crystal & symmetry & theory & bare plasma frequency ωpl [eV] \\
\hline
Ca2Cd10Sb7N & #11 & ML-r²SCAN+rVV10 & 0.6 \\
Ti6Ga2Si & #189 & ML-DFT-r2SCAN & 2.6 \\
YV2Al4 & #139 & ML-DFT-r2SCAN & 2.3 \\
Mg8GaIr7F48 & R-3 & ML-DFT-r2SCAN & 0.3 \\